BaSe [#63], neutral V_Ba, Ba-rich; ML-r²SCAN+rVV10; formation energy E_f 6.81 eV
ML PtSe2 supported on NiSi2(110); ML-r²SCAN+rVV10 with HSE06 band edges (remark: this method failed a lab check); n-type SBH 0.82 eV
AlAs0.5625Sb0.4375/InP on InP(001); ML-HSE06 + SOC (remark: this method failed a lab check); valence-band offset (AlAs0.5625Sb0.4375 minus InP) 0.40 eV
Ca4O4S3 [Amm2]; ML-DFT-r2SCAN; conduction-band effective mass 0.51 m₀
GaAl5P6 [#157]; ML-DFT-r2SCAN; electronic part of the relative permittivity at the r²SCAN level 7.65
Ba4CaMgAl4O12 [#139]; ML-DFT-r2SCAN; E_f -3.16 eV atom⁻¹
Na3Sc3Au2 [#189]; ML-DFT-r2SCAN; E_f -0.31 eV atom⁻¹
MgCd2Se3 [#9], temperature: 300; ML-r²SCAN+rVV10; directionally averaged lattice thermal conductivity κl at 300 K for a monoisotopic composition (Peierls–Boltzmann equation, r2SCAN) 3.9 W m⁻¹ K⁻¹